Estimates from a network trained on simulations (not first-principles results):

Q: What does ML-r²SCAN give for monoclinic GaCaF5 [C2/c]?
A: The phonon cut-off frequency ν_max is 676 cm^-1.